Estimates, from a fitted model

For each compound: ML-estimated elastic constant C11 [GPa]; ML-estimated Young's modulus E [GPa]; ML-estimated Debye temperature [K]; ML-estimated thermal conductivity [W/(cm K)]
Al$_{0.76}$Ga$_{0.04}$Co$_{6.32}$W$_{0.88}$ | 279 264 452 0.197
Tl2SiZn2O5 | 106 72 258 0.0170
AuCeIn$_{5}$ | 112 82 194 0.268
Ho0.3Er0.7 | 80 67 186 0.090
Ta$_{0.7}$W$_{0.3}$ | 329 225 285 0.472
PO (phosphorus monoxide) | 29.3 27.3 298 0.077
As$_{3}$GaSc$_{2}$ (F$\bar{4}$3m, cubic) | 134 103 319 0.070
TaCo3P | 347 269 358 0.0365
CaIF | 66 36.2 207 0.0233
Mo$_{3}$Ge$_{6.3}$Te$_{0.7}$ | 256 231 419 0.0443
Br$_{3}$C$_{6}$FeNaO$_{3}$ | 29.5 16.6 189 0.0213
Hg$_{6}$S$_{7}$Tl$_{2}$ | 53 29.9 129 0.00434
Sb$_{5.1}$Te$_{1.9}$Mo$_{3}$ | 179 156 288 0.0429
Ni$_{3.04}$Al$_{0.352}$In$_{0.528}$Ta$_{0.08}$ | 224 188 378 0.166
O$_{7}$Pb$_{2}$Y$_{2}$ | 278 191 407 0.0176
Mo$_{0.91}$Co$_{0.09}$ | 417 305 426 0.287